Wherever a method is named below, the value is a machine-learned estimate of what it would give, not a calculation or measurement. Some random noise has been added.

Result for the Ag(111)/HfO2(001) (baddeleyite structure) interface with Al at a coverage of 1/2 ML (remark: this method failed a lab check: a work of adhesion's change between two substrates), surrogate r2SCAN+rVV10 level, work of separation (relaxed, with the impurity staying on whichever surface gives the lower energy): 1.2 J/m².
System: an empty Ge lattice site with substitutional Ag on the Si site as its nearest neighbour in SiGe (F-43m); functional: surrogate HSE06; complex binding energy (sum of the two neutral formation energies minus that of the neutral pair): about 2.0 eV.
For reference, the surrogate HSE06 incremental binding energy (separate cluster and interstitial minus the combined complex, all neutral) for a vacancy whose nearest neighbours include three Zn in Si (Fd-3m) after capturing the Ag_i defect is about 3.4 eV.
Question: For TiN(001) on N-ended TaN(10-12) (tungsten carbide structure) with N at an areal density of 11.7 nm^-2 between them (remark: not checked against measurements), what is the work of separation after relaxation in surrogate r2SCAN? Answer: 0.4 J/m2.
Note on Cu(001) bonded to V2O5(001) (shcherbinaite structure) with 9.0 atoms of N per square nanometre in between (remark: this method failed a lab check: a work of adhesion's change between two substrates): relaxed separation work with surrogate r2SCAN+rVV10 is 0.37 J/m2.
Using surrogate HSE06, we find that the neutral binding energy (referenced to the two isolated neutral defects, positive if pairing is favoured) for the Sb_O substitutional defect and an interstitial Zr atom on neighbouring sites in GeO2 (P3121) is about 1.6 eV.
Note on Ge at a site normally held by Sr with an interstitial Cl atom as its nearest neighbour in tetragonal SrTiO3: pair binding strength (energy by which the neutral pair lies below its separate neutral constituents) with surrogate HSE06 is 4.6 eV.
Surrogate r2SCAN predicts the work of separation after relaxation for a layer of Sb(0001) on a substrate of ilmenite-type MgTiO3(10-14) with 7.3 atoms/nm² of Cl sandwiched between them (remark: not checked against measurements) to be about 0.03 J/m².
System: Ge occupying one Si site at the junction of TaCr2 and Si(111) (remark: an idealized interface); functional: surrogate r2SCAN; dopant segregation energy (positive if the dopant prefers the semiconductor interior to every interface site): -0.34 eV.
Result for the Ru interstitial adjacent to substitutional Bi on the Si site in SiGe, surrogate HSE06 level, association energy (energy released on pairing, with all species neutral): 0.2 eV.
Going by surrogate r2SCAN, the interface segregation energy (lowest-energy interface site minus semiconductor bulk site) for Sb on a host lattice site at the Si(001) face beneath a layer of VRh (relaxed from COD 1523175) (remark: an idealized interface) should be -1.0 eV.
The surrogate r2SCAN value of the film-substrate work of separation (including relaxation, with the impurity remaining on the surface where it is more stable) for Pb(001) bonded to WO2(111) (tugarinovite structure) with Cr at a coverage of 1.33 ML in between (remark: not checked against measurements) is 1.5 J/m².
[surrogate r2SCAN] The bulk-to-interface transfer energy (dopant energy at the best interface site minus that in the semiconductor) for the H_i defect at the interface between amorphous Si0.9Ge0.1O2 and Si(001) (remark: an idealized interface; a learned potential made the glass) is -2.3 eV.
In this work, the neutral-pair binding energy for the first-neighbour pair formed by substitutional Na on the Ge site and the Pd_Ge substitutional defect in Ge at the surrogate HSE06 level is 1.8 eV.
At the surrogate HSE06 level, the overall cluster binding energy (all species neutral, positive when more stable than the fully separated parts) for the dopant-decorated vacancy Be2Si2V in Ge (Fd-3m) is 1.0 eV.
The surrogate HSE06 prediction for the neutral-pair binding energy of the nearest-neighbour configuration of an interstitial Cu atom and one Cl atom in place of a host O atom in bixbyite Y2O3 is -0.1 eV.
The surrogate r2SCAN prediction for the separation energy per unit area (after relaxation, impurity kept on the side that minimizes the energy) of an interface holding N impurities at 1.4e15 cm⁻² between Ru(0001) and TiSi2(010) (C54 structure) (remark: not checked against measurements) is 1.14 J/m2.
